Surrogate-model predictions

Q: What does ML-predicted hybrid DFT (HSE06) give for hafnium incorporated on the silicon sublattice neighboring sulfur incorporated on the oxygen sublattice in quartz (SiO2) in P3221?
A: The complex binding energy for neutral defects (positive means attraction) is 0.08 eV.

Q: What does estimated hybrid DFT (HSE06) give for manganese at an interstitial site neighboring the silicon self-interstitial in 4H-SiC?
A: The complex binding energy for (Mn_i-Si_i)^{•} from Mn_i^{×} + Si_i^{•} (positive means attraction) is 2.26 eV.

Q: What does surrogate hybrid DFT (HSE06) give for arsenic incorporated on the hafnium sublattice neighboring lithium at an interstitial site in m-HfO2?
A: The complex binding energy for neutral defects (positive means attraction) is 3.12 eV.

Task: estimate the surrogate hybrid DFT (HSE06) result for In on Ga's site next to interstitial O in wurtzite GaN in P63mc.
Answer: complex binding energy for Fermi level at the valence band maximum (positive means attraction) -0.1 eV